# Estimates from a network trained on simulations for known or invented materials (not calculations)

Calculations on MgVReSbAu4 [R3m] with ML-r²SCAN yield a modulus of rigidity (G) of 27.1 GPa.
Calculations on CaCuTe2O6 [C2/c] with ML-r²SCAN yield a modulus of rigidity (G) of 22.1 GPa.
Calculations on Si3O3N2 [P-1] with ML-r²SCAN yield a modulus of rigidity (G) of 77 GPa.
With ML-r²SCAN, we obtain for Zr9TiV2Ga12 [Pmma] a modulus of rigidity (G) of 74 GPa.
Calculations on HgTa2Y3 [P-3m1] with ML-r2SCAN+rVV10 yield a modulus of rigidity (G) of 35.2 GPa.
Calculations on ZnCrO2 [P63/mmc] with ML-r2SCAN+U yield a modulus of rigidity (G) of 57 GPa.
Calculations on C14H8AuFeN7 [P2] with ML-r2SCAN+rVV10 yield a modulus of rigidity (G) of 7.7 GPa.
Calculations on Sc3Si [P42/n] with ML-r2SCAN+rVV10 yield a modulus of rigidity (G) of 47.0 GPa.
Calculations on Sc5Pd4F [P4/mmm] with ML-r²SCAN yield a modulus of rigidity (G) of 38.2 GPa.
Calculations on PtNi3Be3Ti9 [C2] with ML-r²SCAN yield a modulus of rigidity (G) of 64 GPa.
Calculations on Ag2Ge12Ir3Pt4 [P1] with ML-r²SCAN yield a modulus of rigidity (G) of 66 GPa.
Calculations on Ni12CsO13 [R-3] with ML-r²SCAN yield a modulus of rigidity (G) of 65 GPa.
With ML-r²SCAN, we obtain for In3Au2IrY3 [P-62m] a modulus of rigidity (G) of 36.9 GPa.
Calculations on LaSc [P4/mmm] with ML-r2SCAN+rVV10 yield a modulus of rigidity (G) of 23.3 GPa.
Calculations on Ru2PdCo18Mn15 [P2/m] with ML-r²SCAN yield a modulus of rigidity (G) of 101 GPa.
Calculations on MnMg6N5 [P63/mcm] with ML-PBEsol yield a modulus of rigidity (G) of 62 GPa.
With ML-r²SCAN, we obtain for PtTiTe4 [P-3m1] a modulus of rigidity (G) of 16.9 GPa.
Calculations on Bi6LaSi2 [P4/mmm] with ML-r²SCAN yield a modulus of rigidity (G) of 10.9 GPa.
Calculations on AlIn2F7 [Cmcm] with ML-r2SCAN+rVV10 yield a modulus of rigidity (G) of 26.3 GPa.
Calculations on Sc2Zr3C5 [P63/mmc] with ML-r²SCAN yield a modulus of rigidity (G) of 132 GPa.
With ML-r²SCAN, we obtain for Sr2MnRu6 [R-3m] a modulus of rigidity (G) of 35.6 GPa.
Calculations on Sn4Ag3KGe3S3Sb12 [P1] with ML-r2SCAN+rVV10 yield a modulus of rigidity (G) of 16.3 GPa.
Calculations on Mo3S4N6O5F22 [P21/m] with ML-r2SCAN+rVV10 yield a modulus of rigidity (G) of 8.7 GPa.
With ML-r²SCAN, we obtain for Au3Pd12Cr [P4/mmm] a modulus of rigidity (G) of 49.1 GPa.